Estimates for ideal, clean interfaces

I4/mcm Hf2Ge(112) on Pm-3m TmMg(110); ML-estimated r2SCAN+rVV10; work of separation: 2.76 J/m2
ZrC(100) covered by V2C(111); ML-estimated r2SCAN+rVV10; work of separation: 3.18 J/m2
BP(110) covered by MgAu(100); ML-estimated r2SCAN+rVV10 (remark: this method failed a lab check: work of separation); work of separation: 1.78 J/m2
I4/mcm Ta2Si(112) on R-3 MgPdF6(0001); ML-estimated r2SCAN+rVV10 (remark: this method failed a lab check: work of separation); work of separation: 5.49 J/m2
LaVO4(010) covered by HfSiO4(101); ML-estimated r2SCAN+rVV10; work of separation: 1.54 J/m2
PtGe2(101) covered by Ta2N(0001); ML-estimated r2SCAN+rVV10; work of separation: 3.99 J/m2
Y6WO12(01-12) covered by SnO2(100); ML-estimated r2SCAN+rVV10; work of separation: 1.34 J/m2
P4/mmm SrNb4O6(001) on P4/mmm CoPt(001); ML-estimated r2SCAN+rVV10; work of separation: 1.76 J/m2
KLaS2(0001) covered by WC(10-11); ML-estimated r2SCAN+rVV10 (remark: this method failed a lab check: work of separation); work of separation: 0.3 J/m2
Ge(100) covered by OsAl2(001); ML-estimated r2SCAN+rVV10; work of separation: 1.88 J/m2
SrMg(100) covered by PdCu3(110); ML-estimated r2SCAN+rVV10; work of separation: 2.89 J/m2
V(110) bonded to Na2O(111); ML-estimated r2SCAN+rVV10 (remark: this method failed a lab check: a work of adhesion's change between two substrates); work of separation: 0.45 J/m2
R-3c Zr3O(0001) on C2/c Nb2O5(100); ML-estimated r2SCAN+rVV10 (remark: this method failed a lab check: work of separation); work of separation: 4.91 J/m2
Pt(001) bonded to Si-terminated V3Si(111); ML-estimated r2SCAN+rVV10 (remark: this method has passed no lab check, and failed one on pairs that react); work of separation: 5.34 J/m2
I4/mcm W2B(101) on I4/mmm NbPd3(112); ML-estimated r2SCAN+rVV10; work of separation: 4.37 J/m2
ZrRh3(100) covered by Na(110); ML-estimated r2SCAN+rVV10; work of separation: 1.49 J/m2
BeSe(110) covered by cubic SrZrO3(110); ML-estimated r2SCAN+rVV10; work of separation: 1.14 J/m2
P-6m2 TaN(11-20) on P-62m CaP(10-10); ML-estimated r2SCAN+rVV10 (remark: this method failed a lab check: work of separation); work of separation: 2.34 J/m2
ZrPtGe(001) covered by TiSe(10-10); ML-estimated r2SCAN+rVV10; work of separation: 1.65 J/m2
Rh(111) covered by TmAu(110); ML-estimated r2SCAN+rVV10; work of separation: 3.98 J/m2
NdPdBi(100) covered by Ti5Si4(101); ML-estimated r2SCAN+rVV10 (remark: this method failed a lab check: work of separation); work of separation: 2.28 J/m2
GeS(001) covered by TaSb2(001); ML-estimated r2SCAN+rVV10 (remark: this method failed a lab check: work of separation); work of separation: 1.88 J/m2
NdTe(100) covered by TmTl(111); ML-estimated r2SCAN+rVV10; work of separation: 1.24 J/m2
P42/mnm Ti2N(110) on P6/mmm NbAu2(10-10); ML-estimated r2SCAN+rVV10; work of separation: 4.23 J/m2
P63/mmc Sm(0001) on R-3m RbTmS2(10-11); ML-estimated r2SCAN+rVV10 (remark: this method failed a lab check: work of separation); work of separation: 1.18 J/m2
SrBr2(001) covered by MnIr(110); ML-estimated r2SCAN+rVV10 (remark: this method failed a lab check: work of separation); work of separation: 0.83 J/m2
BaS3(100) covered by NbSb2(001); ML-estimated r2SCAN+rVV10 (remark: this method failed a lab check: work of separation); work of separation: 2.3 J/m2
VNi3(001) covered by Pt(111); ML-estimated r2SCAN+rVV10; work of separation: 5.84 J/m2
TiN(100) covered by Co2B(211); ML-estimated r2SCAN+rVV10; work of separation: 2.23 J/m2
hexagonal BN(0001) covered by cubic ZrO2(111); ML-estimated r2SCAN+rVV10; work of separation: 0.41 J/m2
BaMoO3(100) covered by ZrPtGe(101); ML-estimated r2SCAN+rVV10; work of separation: 2.2 J/m2
Ta5B6(111) covered by BaNb4O6(001); ML-estimated r2SCAN+rVV10; work of separation: 1.89 J/m2